Surrogate-model predictions

Compound; System; Theory; Remark; +1/0 transition level relative to the CBM (downward) [eV]
α-quartz SiO2; interstitial F next to interstitial Na; surrogate HSE06; shallow levels aren't counted; 6.89